monoclinic TmMoO4F [P21/c, monoclinic], substitutional magnesium impurity at the thulium site (Mg_Tm)
functional: ML-HSE
remark: further charges may be stable; 4f levels left out
transition level ε(0/+1) measured from the VBM: 0.69 eV

amorphous Si0.8Sc0.2O1.16N0.5 on monolayer WS2
functional: ML-r2SCAN with hybrid band edges
remark: a learned potential made the glass; this method failed a lab check
electron injection barrier: 2.08 eV